Estimates from a network trained on simulations for materials that may not exist (not first-principles results)

[ML-DFT (r2SCAN)] Rh2CuGa in P4/mmm: v_m = 3.0 km s⁻¹
[ML-DFT (r2SCAN)] Y2RhPtAl4 in Amm2: v_m = 3.2 km s⁻¹
[ML-DFT (r2SCAN)] SrTi2Ir3 in P4/mmm: v_m = 2.7 km s⁻¹
[ML-DFT (r2SCAN)] YPd in Pm-3m: v_m = 2.4 km s⁻¹